Estimated by a model fitted to DFT

## Fm-3m Al(111) on P-3m1 Sc2C(10-10)
ML-predicted r2SCAN+rVV10 results
work of interfacial separation: 2.3 J m⁻²

## Fd-3m LiGa(111) on Fd-3m LaNi2(111)
ML-predicted r2SCAN+rVV10 results
work of interfacial separation: 1.9 J m⁻²

## orthorhombic CsPbBr$_{3}$(010)/cubic TlBr(110)
ML-predicted r2SCAN+rVV10 results
work of interfacial separation: 0.4 J m⁻²

## B1 LaBi(100)/hexagonal NbAu$_{2}$(10$\bar{1}$0)
ML-predicted r2SCAN+rVV10 results
work of interfacial separation: 2.5 J m⁻²